Rough figures, taken from calculations and perturbed at random.

For reference, the approximate r²SCAN binding energy Eb ((C_O-Nb_Hf)^{+7} from C_O^{+6} + Nb_Hf^{+1}, > 0 is attractive) for the (Nb_Hf–C_O) defect complex in m-HfO2 (remark: C_O–Nb_Hf(+7) may not be converged; the host may rearrange around C_O(+6); C_O(+6) may not be converged) is -0.9 eV.
Our approximate HSE06 estimate of the binding energy Eb (Fermi energy at the conduction band edge, > 0 is attractive) for the (H_i–Ga_Sn) defect complex in cassiterite (SnO2) is 0.9 eV.
For the (Ta_Zr–Sc_Zr) defect complex in monoclinic ZrO2 (P21/c), the approximate PBE0 binding energy Eb ((Sc_Zr-Ta_Zr)^{+1} from Sc_Zr^{0} + Ta_Zr^{+1}, > 0 is attractive) is about -0.08 eV.
For Al on Ga's site next to N on O's site in InGaZnO4 (P2/m, an ordered alloy), the binding energy Eb ((Al_Ga-N_O)^{-1} from Al_Ga^{0} + N_O^{-1}, > 0 is attractive) at the approximate HSE06 level of theory is about -0.2 eV.
If you need the binding energy Eb ((Cl_O-N_O)^{+4} from Cl_O^{+1} + N_O^{+3}, > 0 is attractive) for the (N_O–Cl_O) defect complex in β-Ga2O3 (remark: Cl_O–N_O(+4) may not be converged), approximate HSE06 gives -1.16 eV.
The approximate HSE06 data give the binding energy Eb ((Al_Sc-V_Sc)^{+2} from Al_Sc^{0} + V_Sc^{+2}, > 0 is attractive) for the (V_Sc–Al_Sc) defect complex in cubic Sc2O3 (remark: the host may rearrange around Al_Sc–v_Sc(+2); the host may rearrange around v_Sc(+2); a lower state of v_Sc(+2) may be missing) as 0.77 eV.
[approximate HSE06] The binding energy Eb (Fermi energy at mid-gap, > 0 is attractive) for the (S_N–Be_Al) defect complex in AlN is 1.52 eV.
Within the approximate r²SCAN approximation, the binding energy Eb ((Ta_Hf-H_i)^{-5} from Ta_Hf^{-4} + H_i^{-1}, > 0 is attractive) for the (H_i–Ta_Hf) defect complex in monoclinic HfZrO4 (Pc, modeled as an ordered alloy) (remark: some electrons of Ta_Hf–H_i(-5) may be the host's own; Ta_Hf–H_i(-5) may not be converged; some electrons of Ta_Hf(-4) may be the host's own) takes the value about 0.57 eV.
